Machine-learning estimates, not calculations

1. Immm Rb2PtS2(001) on Fm-3m ScN(100): ML-predicted r²SCAN+rVV10 W_sep 0.31 J m-2
2. P-6m2 ZrTe(10-10) on Pm-3m Ti3InN(100): ML-predicted r²SCAN+rVV10 W_sep 1.36 J m-2
3. I4/mcm Mo5Ge3(101) on Pnma YScO3(110): ML-predicted r²SCAN+rVV10 (remark: this method failed a lab check: work of separation) W_sep 1.75 J m-2
4. film of cubic LaTe(100) on cubic TiRu(100): ML-predicted r²SCAN+rVV10 W_sep 2.63 J m-2
5. film of tetragonal In(110) on orthorhombic Ge2ON2(100): ML-predicted r²SCAN+rVV10 (remark: this method failed a lab check: work of separation) W_sep 2.14 J m-2
6. film of cubic NiAl(110) on cubic Nb3Al2C(110): ML-predicted r²SCAN+rVV10 W_sep 3.25 J m-2
7. P-6m2 WC(11-20) on R-3c AlF3(01-12): ML-predicted r²SCAN+rVV10 (remark: this method failed a lab check: work of separation) W_sep 0.88 J m-2
8. film of cubic Cu(111) on hexagonal NiSb(10-10): ML-predicted r²SCAN+rVV10 W_sep 1.79 J m-2
9. film of hexagonal CdSe(11-20) on rhombohedral MgAl2Se4(0001): ML-predicted r²SCAN+rVV10 W_sep 0.21 J m-2
10. film of tetragonal ThCl4(101) on monoclinic MgMoO4(110): ML-predicted r²SCAN+rVV10 W_sep 0.38 J m-2
11. P4/mmm TaRu(101) on P4/nmm AgLaOS(001): ML-predicted r²SCAN+rVV10 (remark: this method failed a lab check: work of separation) W_sep 2.28 J m-2
12. film of orthorhombic TiB(001) on orthorhombic LaYO3(110): ML-predicted r²SCAN+rVV10 (remark: this method failed a lab check: work of separation) W_sep 2.38 J m-2
13. film of orthorhombic ZnO2H2(001) on orthorhombic Ca2Al2O5(010): ML-predicted r²SCAN+rVV10 W_sep 1.89 J m-2
14. film of tetragonal TiAlN2(110) [rock salt (100)] on cubic InSb(100): ML-predicted r²SCAN+rVV10 (remark: this method failed a lab check: work of separation) W_sep 0.81 J m-2
15. P-6m2 TaN(11-20) on I41/amd HfSiO4(101): ML-predicted r²SCAN+rVV10 (remark: this method failed a lab check: work of separation) W_sep 2.47 J m-2
16. film of hexagonal NbGe2(10-10) on tetragonal Ti5Si4(001): ML-predicted r²SCAN+rVV10 W_sep 3.4 J m-2
17. Ce(001)/wurtzite-structured AlN(10−10) interface: ML-predicted r²SCAN+rVV10 (remark: this method failed its lab check) W_sep 2.24 J m-2
18. film of orthorhombic Y3Ge5(001) on cubic BAs(110): ML-predicted r²SCAN+rVV10 (remark: this method failed a lab check: work of separation) W_sep 1.35 J m-2
19. film of orthorhombic CuTe(001) on cubic HoHg(111): ML-predicted r²SCAN+rVV10 W_sep 1.83 J m-2
20. film of rhombohedral Bi4Se3(0001) on tetragonal TbVO4(100): ML-predicted r²SCAN+rVV10 (remark: this method failed a lab check: work of separation) W_sep 0.37 J m-2
21. film of rhombohedral TeO3(10-11) on cubic SiC2N4(100): ML-predicted r²SCAN+rVV10 W_sep 1.25 J m-2
22. film of orthorhombic ScAlN2(010) [wurtzite (10-10)] on cubic CsBr(110): ML-predicted r²SCAN+rVV10 W_sep 0.6 J m-2
23. Fm-3m PbSe(100) on I-4 BPO4(100): ML-predicted r²SCAN+rVV10 W_sep 0.29 J m-2
24. film of orthorhombic SrSn(010) on tetragonal MnO2(101): ML-predicted r²SCAN+rVV10 (remark: this method failed a lab check: work of separation) W_sep 2.04 J m-2
25. film of cubic BaZrO3(100) on trigonal Se(10-10): ML-predicted r²SCAN+rVV10 W_sep 0.52 J m-2
26. film of orthorhombic ZrSi2(010) on orthorhombic Al2TiO5(010): ML-predicted r²SCAN+rVV10 (remark: this method failed a lab check: work of separation) W_sep 1.59 J m-2
27. Ce(001)/rock salt-structured NbC(110) interface: ML-predicted r²SCAN+rVV10 (remark: this method has passed no lab check, and failed one on pairs that react) W_sep 4.07 J m-2
28. Ce(001) on MoSi-ended Mo3Si(001) (A15 structure): ML-predicted r²SCAN+rVV10 (remark: this method has passed no lab check, and failed one on pairs that react) W_sep 3.12 J m-2
29. film of cubic ScSb(100) on cubic ZnSe(110): ML-predicted r²SCAN+rVV10 (remark: this method failed a lab check: work of separation) W_sep 0.3 J m-2
30. film of hexagonal NbB2(10-11) on cubic BaF2(111): ML-predicted r²SCAN+rVV10 (remark: this method failed a lab check: work of separation) W_sep 0.64 J m-2
31. Pnma Pt2Ge3(001) on Pnma Ca2Sn(001): ML-predicted r²SCAN+rVV10 (remark: this method failed a lab check: work of separation) W_sep 1.73 J m-2
32. Pm-3n W(111) on R-3m SrSn2As2(0001): ML-predicted r²SCAN+rVV10 W_sep 2.73 J m-2